However they are worded, all statements below give machine-learned estimates of the named method's results, not calculations or measurements. Some random noise has been added.

The surrogate HSE06 prediction for the binding energy (drop in energy from two distant neutral defects to one neutral pair) of one Sr atom in place of a host Si atom as a nearest neighbour of the O monovacancy in SiO2 is about 7.1 eV.
Going by surrogate HSE06, the complex binding energy (sum of the two neutral formation energies minus that of the neutral pair) for an interstitial Ag atom next to interstitial Au in β-Si3N4 should be 2.9 eV.
Within surrogate HSE06, the neutral-pair binding energy (positive when the pair is more stable than its separate neutral parts) for the first-neighbour pair formed by a single Be atom replacing La and C on the La sublattice in LaAlO3 comes to 3.29 eV.
The neutral-pair binding energy (positive when the pair is more stable than its separate neutral parts) that surrogate HSE06 assigns to bixbyite In2O3 containing the Mo interstitial and the Ag interstitial as nearest neighbours is -0.3 eV.
[surrogate HSE06] The complex binding energy (sum of the two neutral formation energies minus that of the neutral pair) for the Co_i defect and the Bi_Si substitutional defect side by side in orthorhombic Si2N2O is about 2.64 eV.
